As₂TeS₂ (#34), (121) slab / ML-DFT-r2SCAN / ionization potential (IP) 5.48 eV
Bi2NbO5 (P-1) / ML-r2SCAN+rVV10 / ΔHf -2.00 eV per atom
LaCeNd₂N₄ (#28) / ML-DFT-r2SCAN / ΔHf -1.57 eV per atom
Ag₂CdGeS₄ (#31), germanium-site gallium / ML-r2SCAN with HSE06 band edges (remark: further charges may be stable) / trap level Et − Ev (1−/0) 0.17 eV
AgSbO₃/SrSnO₃ heterostructure (substrate: SrTiO₃(001)) / an ML model of a dielectric-dependent hybrid with spin–orbit coupling (remark: this method failed a lab check) / electron barrier from AgSbO₃ into SrSnO₃ 2.43 eV
TiO₂(110) (rutile type)/Pt(111) interface / ML-r2SCAN+rVV10 with HSE06 band edges / ΦBn 0.74 eV
Er₃PtC (#63), (130) slab / ML-DFT-r2SCAN / surface energy γ 1.13 J/m^2
Y₄ZnRh₁₂ (#229) / ML-DFT-r2SCAN / shear modulus 59 GPa
Ag (Fm-3m), dilute Zn solute / ML-DFT-r2SCAN / ΔH_sol (elemental solute reference) -0.06 eV
RuB2 on diamond(111) / ML-DFT-r2SCAN / interface energy 3.56 J/m^2
V₂PdH₆ (#139) / ML-DFT-HSE06 / estimated bandgap 0.00 eV
Mg₃B₂N₄ (#11) / ML-DFT-r2SCAN / estimated bandgap 2.92 eV